Output of a DFT surrogate for possibly hypothetical materials.

Calculations on a (102)-oriented surface of C9H13NO6S [P2_1] with ML-r²SCAN+rVV10 yield a surface energy of 0.17 J/m².
Calculations on a-Al22.8Ge14.5Ti2O48N12.8 with ML-HSE06 hybrid DFT (remark: a learned potential made the glass) yield an estimated gap with tail states of 3.83 eV.
With ML-r2SCAN meta-GGA, we obtain for VCuSi [I4/mmm] a shear modulus of 86 GPa.
With ML-r2SCAN meta-GGA, we obtain for La2Ca3Zn4 [Immm] a plasma frequency of 2.77 eV.
With ML-r2SCAN meta-GGA, we obtain for NiCa2F7 [Cm] a hole mass of 10.8 m_e.
Calculations on Ir (001) on Sc2Si2O7 (110) with ML-r²SCAN+rVV10 with HSE06 band edges yield an electron barrier of 2.47 eV.
With an ML model of a learned potential, we obtain for amorphous silicon-selenium-sulfur (5 at.% Si, 19 at.% Se and 76 at.% S) a density of 2.33 g/cm³.
With ML-r2SCAN meta-GGA, we obtain for Ba2SrAu6 [P6/mmm] an estimated band gap of 0.00 eV.
With ML-r2SCAN meta-GGA, we obtain for Sc4RhPdGa2 [R-3m] an estimated band gap of 0.00 eV.
Calculations on Al4Sb12As8Pd15 [R-3m] with ML-r2SCAN meta-GGA yield a shear modulus of 35.0 GPa.
With ML-RPBE, we obtain for a (0001)-oriented surface of HgS [R-3m] an adsorption energy of OH by RPBE of 1.60 eV.
With ML-r²SCAN+rVV10, we obtain for Cs3NaHo2Br12 [R-3c] a formation energy of -1.85 eV per atom.